Surrogate-model predictions

SiC in F-43m, Fe migration by the vacancy mechanism, 3C, on Si's site, paired with a vacancy of Si, charge 0 by ML-estimated r2SCAN → migration energy 4.88 eV
Ga2O3, Ge_int^0, β-phase by ML-estimated r2SCAN → migration barrier 0.56 eV
TiO2, interstitial Cu, q = +3, rutile by ML-predicted r2SCAN → migration barrier 0.47 eV
CdTe, Mn_i [+3], zinc-blende by ML-predicted HSE06 → activation energy for migration 0.91 eV
TiSi2, C_Ti + V_Ti complex, C54 by surrogate r2SCAN → migration enthalpy 3.48 eV
ZrO2 in P42/nmc, migration of interstitial Ag, tetragonal, charge 0 by ML-predicted r2SCAN → diffusion barrier 1.27 eV
Y3Al5O12 in Ia-3d, Ru migration by the interstitial mechanism, garnet, charge 0 by surrogate r2SCAN → hopping barrier for long-range diffusion 1.13 eV
crystalline InGaZnO4, with Ga and Zn ordered in rows, mobile interstitial Ca with charge +2 by ML-predicted r2SCAN → migration barrier 1.16 eV
AlN, interstitially diffusing Ru [0], wurtzite by surrogate HSE06 → activation energy for migration 1.43 eV
C in Fd-3m, interstitial arsenic diffusion, diamond-cubic, charge 0 by ML-r2SCAN → activation energy for migration 4.35 eV
Cu2O in Pn-3m, N in interstitial configuration in charge state +1, cuprite by surrogate r2SCAN → migration barrier 1.12 eV
ZnSe in F-43m, -1 state of P(Se) diffusing via V(Se), zinc-blende by ML-estimated r2SCAN → migration energy 2.26 eV
GaSb, Cu_int in charge state 0, zinc-blende by surrogate r2SCAN → hopping barrier for long-range diffusion 0.25 eV
SiO2 in P3221, migration of interstitial H, α-quartz, charge +1 by ML-HSE06 → long-range migration barrier 0.47 eV
Y2O3 in Ia-3, +1 state of the Cl_O–V_O complex, bixbyite by estimated HSE06 → hopping barrier for long-range diffusion 2.78 eV
quartz-type GeO2, mobile interstitial As with charge +1 by ML-predicted r2SCAN → long-range migration barrier 0.98 eV